Estimates, from a fitted model

ML-estimated band gap energy [electron volts]:
Sr2CaSbO6 4.0
SnMn₄Ba₅P₄O₁₇ 3.3
V₂SmF₈ 3.6
RuPSe 1.1
Al₂O₂SiN₂ 6.1
Ga₁.₈Cu₀.₁Se₂.₉ 2.0
AgAl₃As₂Se₂ 2.1
Eu3Sm4S9 1.6